Estimated by a model fitted to DFT

The Nb$_{\mathrm{Zr}}$-Li$_{\mathrm{i}}$ associate in monoclinic ZrO$_2$ was studied in surrogate hybrid DFT (HSE06), where its association energy for Nb$_{\mathrm{Zr}}^{0}$ + Li$_{\mathrm{i}}^{+}$ → (Nb$_{\mathrm{Zr}}$–Li$_{\mathrm{i}}$)$^{+}$ (positive means attraction) equals 0.17 eV.